Calculated results with some random noise added

At the approximate HSE06 hybrid DFT level, a substitutional Be impurity at the Al site neighboring a vacant N site (BeAl–VN) in 2H-AlN shows a (0/1−) charge transition level above the VBM of 5.42 eV.
At the approximate HSE06 hybrid DFT level, a substitutional Sc impurity at the Hf site neighboring a substitutional Sc impurity at the Hf site (ScHf–ScHf) in polar orthorhombic HfO2 (Pca21) shows an E_bind (energy cost of separating the pair) for neutral pair from neutral constituents of 0.87 eV.
According to approximate HSE06 hybrid DFT, a substitutional Mg impurity at the Si site neighboring a substitutional N impurity at the C site (MgSi–NC) in 4H-SiC (P63mc) has an E_bind (energy cost of separating the pair) for Mg_Si (q = 0) + N_C (q = +1) ⇌ (Mg_Si-N_C) (q = +1) of 1.48 eV.
At the approximate HSE06 hybrid DFT level, Zn on Si's site next to interstitial Na in diamond cubic Si (Fd-3m) shows an E_bind (energy cost of separating the pair) for Zn_Si (q = -1) + Na_i (q = +1) ⇌ (Zn_Si-Na_i) (q = 0) of 0.61 eV.
At the approximate HSE06 hybrid DFT level, a substitutional Al impurity at the Si site neighboring F at an interstitial site (Al_Si–F_i) in α-quartz SiO2 (P3221) (remark: Al_Si–F_i can rearrange into a lower defect; F_i can rearrange into a lower defect) shows an E_bind (energy cost of separating the pair) for Al_Si (q = -1) + F_i (q = 0) ⇌ (Al_Si-F_i) (q = -1) of -0.21 eV.
At the approximate HSE06 hybrid DFT level, a substitutional Zn impurity at the Ga site neighboring a native Ga interstitial (Zn_Ga–Ga_i) in β-Ga2O3 shows an E_bind (energy cost of separating the pair) for Fermi level at the host's own trapped hole's level of 1.07 eV.
According to approximate HSE06 hybrid DFT, C on O's site next to La on Zr's site in monoclinic ZrO2 (P21/c) (remark: the host may rearrange around C_O–La_Zr(+5); C_O–La_Zr(+5) may not be converged; C_O(+6) may not be converged; the host may rearrange around La_Zr(+2)) has an E_bind (energy cost of separating the pair) for Fermi level at the host's own trapped hole's level of 0.94 eV.
According to approximate r2SCAN meta-GGA, migration of the Al interstitial in ordered crystalline InGaZnO4 (P2/m) (charge state +3) (remark: r2SCAN's barrier changed by +0.46 eV from the smaller supercell to the larger, so it may not be converged in the cell's size; In r2SCAN a form with the displaced host atom further from the guest, or the host further rearranged, lies up to 0.2 eV below the lowest compact form) has a [0 1 0] migration barrier of 1.91 eV.
At the approximate HSE06 hybrid DFT level, a substitutional As impurity at the N site neighboring a vacant Ga site (AsN–VGa) in wurtzite GaN (remark: As_N–v_Ga(0) can rearrange into a lower defect; As_N–v_Ga can rearrange into a lower defect) shows an E_bind (energy cost of separating the pair) for As_N (q = 0) + Va_Ga (q = 0) ⇌ (As_N-Va_Ga) (q = 0) of 3.5 eV.
According to approximate HSE06 hybrid DFT, C on Al's site next to Zn on Al's site in alpha-Al2O3 (R-3c) has a (3+/2+) charge transition level below the CBM of 8.3 eV.